Machine-learning estimates, not calculations

Crystal; Method; Ideal work of separation (W_sep) [J/m2]
R-3c Al2O3(01-12) on I-42m Cu2ZnGeSe4(101); ML-predicted r2SCAN+rVV10; 0.57